Machine-learning estimates, not calculations

Calculations on a C-on-Si antisite defect adjacent to interstitial vanadium in 4H-CSi (P6$_3$mc) with ML-HSE (remark: shallow levels aren't counted) yield a transition level ε(+/0) measured down from the CBM of 0.86 eV. Calculations on an extra Fe atom between lattice sites and one Ga atom in place of a host O atom on neighbouring sites in alpha-quartz SiO2 with ML-predicted HSE06 (remark: shallow levels aren't counted) yield a transition level above valence band (+2/+1) of 1.79 eV. With ML-predicted HSE06, we obtain for the Se_O substitutional defect with La occupying one Hf site as its nearest neighbour in polar orthorhombic HfO2 (remark: shallow levels aren't counted) a +5/+3 transition level relative to the CBM (downward) of 5.14 eV. With surrogate HSE06, we obtain for the nearest-neighbour pair of Cu at a site normally held by Zr and the H interstitial in monoclinic ZrO2 (P21/c) (remark: shallow levels aren't counted) a +2/+1 charge-state transition energy above the VBM of 0.22 eV. With ML-HSE06, we obtain for carbon at a zirconium site paired with tantalum replacing a hafnium atom in HfZrO4 (Pc) (an ordered alloy) (remark: shallow levels aren't counted) a -2/-3 ionization level above the VBM of 4.69 eV. With surrogate HSE06, we obtain for the 1NN complex of the N monovacancy with a single Mg atom replacing Ga in α-GaN (remark: shallow levels aren't counted) a transition level below conduction band (+2/0) of 2.43 eV.